Estimated by a model fitted to DFT

Q: What does ML-HSE06 give for the complex formed by sulfur incorporated on the oxygen sublattice and interstitial manganese in HZO (HfZrO4) [Pc] (an ordered alloy)?
A: The binding energy (positive if they attract) (S_O(0) + Mn_i(-1) → S_O–Mn_i(-1)) is 0.46 eV.

Q: What does surrogate HSE06 give for the complex formed by germanium incorporated on the boron sublattice and yttrium incorporated on the boron sublattice in h-boron nitride?
A: The binding energy (positive if they attract) (between neutral defects) is 0.48 eV.

Q: What does ML-predicted HSE06 give for the complex formed by niobium incorporated on the germanium sublattice and tellurium incorporated on the oxygen sublattice in α-quartz germanium oxide?
A: The binding energy (positive if they attract) (Nb_Ge(0) + Te_O(0) + e⁻ → Nb_Ge–Te_O(-1)) is 0.74 eV.

Q: What does estimated HSE06 give for the complex formed by carbon incorporated on the arsenic sublattice and molybdenum incorporated on the boron sublattice in c-boron arsenide?
A: The binding energy (positive if they attract) (C_As(-1) + Mo_B(+1) → C_As–Mo_B(0)) is 1.29 eV.